{"formula": "ZrTaAl2InS3", "sg": "Cmmm", "case": "S vacancy migration, path: the easiest", "xc": "ML-r2SCAN on a learned potential's paths", "migration barrier [eV]": 1.77}
{"formula": "LuHf5Si4", "sg": "Amm2", "case": "Lu migration by the vacancy mechanism, path: the easiest", "xc": "ML-r2SCAN on a learned potential's paths", "migration barrier [eV]": 2.27}
{"formula": "C4H12BN", "sg": "P-1", "case": "C vacancy migration, ion charge: 3, path: the easiest", "xc": "ML-HSE06 on a learned potential's paths", "migration barrier [eV]": 1.04}
{"formula": "ZnGeP2", "sg": "I-42d", "case": "Zn migration by the interstitial mechanism, charge: 2, path: the easiest", "xc": "ML-r2SCAN on a learned potential's paths", "migration barrier [eV]": 0.39}